Estimates, from a fitted model

Hi all, just a reminder that the ML-estimated Debye temperature of Ba₀.₉₈Pb₀.₀₂Ni₂S₂.₇₆Se₀.₂ is 276 K.

C₂Tl is described by an ML-estimated Debye temperature θ_D of 250 K.

Note that the room-temperature ML-estimated Debye θ of ZrTiVIrC is 348 K.

Ba3NiSmO6? ML-estimated θ_D is 330 K.

Keep in mind that the ML-estimated Debye temperature θ_D of CeSn₁₃ is 180 K.